Machine-learning estimates, not calculations

Pm-3m ScPt3(100) on Fm-3m SrO(100) by ML-estimated r2SCAN+rVV10 (remark: this method failed a lab check: work of separation) -> ideal work of separation 1.05 J/m2
TaN(11-20) (P-62m)/δ-ZnCl2(010) stack by ML-estimated r2SCAN+rVV10 (remark: this method failed a lab check: work of separation) -> ideal work of separation 0.52 J/m2